Estimated by a model fitted to DFT

Formula; Functional; Work of separation [J m-2]
Mg(0001) covered by Hf5Al3N(10-10); surrogate r2SCAN+rVV10; 1.91
Ag3PS4(100) covered by GaS(0001); surrogate r2SCAN+rVV10; 0.28